A fitted model's guesses (not first-principles results).

crystal, theory, remark, work of separation [J/m^2]
Pnma La2TiO5(100) on Pnma SrZnO2(101), ML-r2SCAN+rVV10, this method failed a lab check, 1.46
"cubic Li₃NbO₄ (110) on top of hexagonal MoTe₂ (0001), coincidence cell 2", ML-r2SCAN+rVV10, this method failed a lab check, 0.34